Machine-learning estimates.

| formula | space group | case | method | remark | result |
|---|---|---|---|---|---|
| Li2In2TeS3 | C2 | - | ML-r²SCAN+rVV10 | - | hole mass 0.9 m_e |
| monoclinic Cu2ZnSiSe2S2 | C2 | Mg at the Cu position | ML-r²SCAN with HSE06 band edges | further charges may be stable | transition level above valence band (+1/0) 2.1 eV |
| Th2TeSe3 | Pmn21 | (110) surface | ML-r²SCAN+rVV10 | - | ionization energy 5.5 eV |
| amorphous Zn94W6 oxynitride with 50% N | - | - | ML-r²SCAN with HSE06's shift | a learned potential made the glass; this method failed a lab check | predicted Tauc gap 2.0 eV |
| PtCoO2 deposited on ZnS (001) | - | - | ML-r²SCAN with HSE06 band edges | this method failed a lab check | electron barrier 2.1 eV |
| amorphous Al62Sr29Si9 oxide | - | - | an ML model of a learned potential | - | density 3.3 g/cm³ |
| Y (0001)–monolayer PtS2 interface | - | - | ML-r²SCAN+rVV10 with HSE06 band edges | this method failed a lab check | electron barrier 1.6 eV |
| trigonal Zn2Ge3O8 | P-3 | - | ML-r2SCAN | - | bulk modulus 176 GPa |
| Sb(0001) on NaTaO3(010) (orthorhombic perovskite structure) | - | - | ML-r²SCAN+rVV10 with HSE06 band edges | - | electron barrier 1.4 eV |
| tetragonal BaHfTi2O7 | I-4m2 | - | ML-HSE06 | - | predicted band gap 3.6 eV |
| Sc6SeS3 | P21/m | - | ML-r2SCAN | - | plasma frequency 1.7 eV |
| HgHPTeS6 | P21 | (100) surface | ML-r²SCAN+rVV10 | - | surface energy 0.2 J/m2 |